Rough figures, taken from calculations and perturbed at random.

As for cubic ErAuSn (100)/tetragonal TeO2 (101) (remark: 4f levels left out), the ΔEv (film relative to the substrate) with approximate r2SCAN+rVV10 with HSE06 band edges comes out at 1.77 eV.
For a system consisting of Pmn21 Ag3AsS4(010) on F-43m AlP(111)A, the approximate r2SCAN+rVV10 with HSE06 band edges ΔEv (film relative to the substrate) is about 0.1 eV.
Property: ΔEv (film relative to the substrate); system: P21/c Bi2O3(10-1) on Fm-3m PbS(111); approximate r2SCAN+rVV10 with HSE06 band edges value: -2.28 eV.
Based on approximate r2SCAN+rVV10 with HSE06 band edges, the ΔEv (film relative to the substrate) for orthorhombic InGaN2 (100) [wurtzite (11-20)]/tetragonal CuAlS2 (101) is estimated at 0.5 eV.
The ΔEv (film relative to the substrate) for hexagonal CdS (0001)A/cubic Na2Se (111), according to approximate r2SCAN+rVV10 with HSE06 band edges, is 0.07 eV.
Method: approximate r2SCAN+rVV10 with HSE06 band edges; property: ΔEv (film relative to the substrate); structure: Pnma Ba3GeO(010) on Imm2 SrSi6N8(010); value: about 2.57 eV.
Within approximate r2SCAN+rVV10 with HSE06 band edges, the ΔEv (film relative to the substrate) for P21/m PbTi3O7(100) on Fm-3m SnTe(110) comes to about -2.73 eV.
Density functional theory with approximate r2SCAN+rVV10 with HSE06 band edges puts the ΔEv (film relative to the substrate) for cubic CdSe (110)/orthorhombic LaInO3 (001) at about 1.10 eV.
For orthorhombic Si2N2O (110)/orthorhombic InGaN2 (010) [wurtzite (10-10)], approximate r2SCAN+rVV10 with HSE06 band edges gives the ΔEv (film relative to the substrate) as -1.77 eV.
Approximate r2SCAN+rVV10 with HSE06 band edges predicts the ΔEv (film relative to the substrate) for cubic BeS (110)/cubic AlP (110) to be -1.04 eV.
Going by approximate r2SCAN+rVV10 with HSE06 band edges, the ΔEv (film relative to the substrate) for rhombohedral NaLuS2 (0001)/orthorhombic InS (010) should be about 1.5 eV.
